Properties predicted by machine learning for possibly hypothetical materials (not first-principles results).

We ran ML-r²SCAN+rVV10 on Ca6Zn2In2Bi2O5 in I4mm and found that its predicted band gap Eg is 0.00 eV.

When As₁₂Ca₃K₅LiSn₆ in P6̄2m is calculated with ML-r2SCAN meta-GGA, the predicted band gap Eg is 0.40 eV.

We ran ML-r²SCAN+rVV10 on Ba₂Cu₂NpSe₅ in P1̄ and found that its predicted band gap Eg is 0.59 eV.

When Mg3Rh2Sb3 in I4/mmm is calculated with ML-r2SCAN meta-GGA, the predicted band gap Eg is 0.00 eV.

When PS₇Sc₇ in R3m is calculated with ML-r2SCAN meta-GGA, the predicted band gap Eg is 0.00 eV.

We ran ML-r2SCAN meta-GGA on AgCa₂Ni in Pmma and found that its predicted band gap Eg is 0.00 eV.

When KRh(AsO4)2 in C2/m is calculated with ML-r2SCAN meta-GGA, the predicted band gap Eg is 0.44 eV.

When AlCu₆Ir in Pmma is calculated with ML-r2SCAN meta-GGA, the predicted band gap Eg is 0.00 eV.

We ran ML-r²SCAN+rVV10 on BiGeLiTe₃ in P1 and found that its predicted band gap Eg is 0.78 eV.

We ran ML-r²SCAN+U on FeNaO₈Tc₂ in C2/m and found that its predicted band gap Eg is 0.00 eV.

We ran ML-r2SCAN meta-GGA on As₁₆CoGa₈Pd₇ in I4̄m2 and found that its predicted band gap Eg is 0.00 eV.

We ran ML-GGA-PBEsol on Bi₄Hf₄LiRe₁₆Ta₁₄ in P4/mmm and found that its predicted band gap Eg is 0.00 eV.

We ran ML-r2SCAN meta-GGA on Au₃InPd₃ in R3̄m and found that its predicted band gap Eg is 0.00 eV.

We ran ML-r²SCAN+U on CuGaInNiO₅ in P1̄ and found that its predicted band gap Eg is 1.29 eV.

We ran ML-r2SCAN meta-GGA on CaBe7B4P4N16 in Pmmn and found that its predicted band gap Eg is 4.25 eV.

We ran ML-r2SCAN meta-GGA on GeTa₇ in C2/m and found that its predicted band gap Eg is 0.00 eV.